Estimated by a model fitted to DFT

According to surrogate r2SCAN+rVV10, LaPd₃(111) on top of ThNi₂(10-11) has a separation work of 2.66 J/m2.
At the surrogate r2SCAN+rVV10 level, NbIr(100) on top of TaIr₃(110) shows a separation work of 7.17 J/m2.